Source of all values: a machine-learned model estimating the named method's output, not calculations or measurements. Some random noise has been added.

The predicted attachment energy (one extra neutral interstitial joining a neutral cluster, positive if bound) for an interstitial Li atom attached to a dopant-vacancy complex of composition As2V in Si-I, using ML-predicted HSE06, is 1.9 eV.
The short answer is that the ML-predicted HSE06 attachment energy (one extra neutral interstitial joining a neutral cluster, positive if bound) for one N atom in an interstitial position bound to a vacant site bordered by one Sn in substitutional positions in diamond cubic Si (Fd-3m) is 3.3 eV.
The predicted association energy for neutral defects (energy cost of separating the pair) for the vacancy–rhenium complex (VGe–ReGe) in Ge, using ML-predicted HSE06, is about 2.07 eV.
Modelling a single AsV defect in diamond-cubic germanium after capturing Mo at an interstitial site with ML-predicted HSE06, one finds that the sequential binding energy (energy with which the preformed neutral cluster holds one further neutral interstitial) is 3.09 eV.
The ML-predicted HSE06 prediction for the Eb (neutral pair from neutral constituents, isolated defects minus complex) of Cd on Ge's site next to Pd on Ge's site in zinc-blende SiGe (F-43m, an ordered alloy) is about 0.6 eV.
The ML-predicted HSE06 number for the binding energy (positive if they attract) (between neutral defects) of a substitutional La impurity next to a Cr interstitial defect in diamond-cubic germanium is 1.5 eV.
Next is Fe on Si's site next to H on Si's site in diamond cubic Si (Fd-3m), where ML-predicted HSE06 puts the E_bind for neutral pair from neutral constituents (positive if bound) at about 2.0 eV.
Q: What is the ML-predicted HSE06 binding energy of the added interstitial for interstitial B trapped by a vacancy with three Ga on neighbouring lattice sites in diamond cubic Si (remark: all defects neutral)? A: 4.4 eV.
[ML-predicted HSE06] The incremental binding energy (separate cluster and interstitial minus the combined complex, all neutral) for the defect in diamond-cubic Ge made by adding interstitial W to the vacancy-centred TeV cluster is 2.5 eV.
For the association energy (positive if bound) for neutral pair from neutral constituents of a pair made of a Li-for-Si substitution and a vanadium-for-Si substitution in zinc-blende SiGe (F-43m, ordered alloy), ML-predicted HSE06 yields about 1.3 eV.
For a Mn–Bi defect pair (Mn(i)–Bi(Si)) in Si-I, the pair binding energy for neutral pair from neutral constituents (energy released on pairing) at the ML-predicted HSE06 level of theory is about 0.34 eV.
When a vacant site bordered by one Al and one Se in substitutional positions in diamond cubic Si (Fd-3m) is treated with ML-predicted HSE06, the total neutral-cluster binding energy is about 4.02 eV.
